formula  symmetry  functional  remark  result
CoSi₂(111) contact to ML GeS  -  ML-r²SCAN+rVV10  -  unrelaxed work of separation W_sep 1.18 J/m2
Sc4InCo5  P4/mmm  ML-r2SCAN  -  formation energy -0.26 eV/atom
YAlO₃/BaTiO₃ heterojunction on a (001) GdScO₃ substrate  -  an ML model of a dielectric-dependent hybrid + SOC  this method failed a lab check  hole barrier from YAlO₃ into BaTiO₃ -0.39 eV
amorphous In41Ga37Zn22 oxide  -  ML-r²SCAN+rVV10  a learned potential made the glass  ΔE_f -1.82 eV/atom